Surrogate-model predictions

[surrogate r2SCAN+rVV10] MoSi2(001) on Bi12SiO20(100) (remark: this method failed a lab check: work of separation): work of separation = 1.69 J/m²